Formula; Symmetry; Case; Method; Result
Rb3YGeO4; Pca21; at 300 K; ML-r²SCAN; isotopically pure lattice thermal conductivity 0.76 W/(m K)
USb2MoO11; P-1, triclinic; temperature: 300; ML-r²SCAN; mean lattice thermal conductivity with one isotope of each element at 300 K by the Boltzmann equation in r2SCAN 8.0 W/(m K)
Hg2GeTe4; I-4, tetragonal; temperature: 300; ML-r2SCAN+rVV10; mean lattice thermal conductivity with one isotope of each element at 300 K by the Boltzmann equation in r2SCAN 1.09 W/(m K)
BaSrCaPbSe4; P-1; -; ML-r²SCAN; mean lattice thermal conductivity with one isotope of each element at 300 K by the Boltzmann equation in r2SCAN 1.62 W/(m K)